A fitted model's guesses for real and hypothetical materials (not first-principles results)

Calculations on Sm₄Dy₂Y₃Sc₆Sb₁₅ [P1̄, no. 2] with ML-r2SCAN+rVV10 yield a plasma energy of 1.99 eV. With ML-r2SCAN, from the Fermi surface, we obtain for Ge₄SbSe₅ [I4/m, no. 87] a mean free-carrier plasma frequency ωpl of 3.88 eV. Calculations on Ca₃ZrGa₁₂ [P4/mmm, no. 123] with ML-r²SCAN yield a plasma energy of 5.75 eV. Calculations on Fe₃Pt [Pm3̄n, no. 223] with ML-r²SCAN yield a plasma energy of 5.17 eV. With ML-r²SCAN, we obtain for Hf4Mn3Al [P2/m] a plasma energy of 2.33 eV. With ML-r²SCAN, we obtain for TbFe₂Al₁₀ [Cmcm, no. 63] a plasma energy of 1.96 eV. With ML-r²SCAN, we obtain for La2MgIn2 [P4/mbm] a plasma energy of 2.67 eV. Calculations on Pd₅Ag₂Au [P4̄2₁m, no. 113] with ML-r²SCAN yield a plasma energy of 4.93 eV. Calculations on RbSrNb₂O₆ [P4/mmm, no. 123] with ML-r²SCAN yield a plasma energy of 3.65 eV. With ML-r²SCAN, we obtain for MnRhCuGa [F4̄3m, no. 216] a plasma energy of 6.14 eV. With ML-r²SCAN, we obtain for La₂Mg₂Si [Immm, no. 71] a plasma energy of 2.77 eV. Calculations on Ni₄Nb₄Pt [I4/mmm, no. 139] with ML-r²SCAN yield a plasma energy of 3.91 eV. With ML-r2SCAN+U, we obtain for Cu₂ZnNiO₅ [P1̄, no. 2] a plasma energy of 0.85 eV. Calculations on Ta₂VC₂ [R3̄m, no. 166] with ML-r²SCAN yield a plasma energy of 4.88 eV. Calculations on NbNiGe [Pnma, no. 62] with ML-r²SCAN yield a plasma energy of 2.68 eV. Calculations on LaPd₂SbP [P4/nmm, no. 129] with ML-r²SCAN yield a plasma energy of 3.69 eV.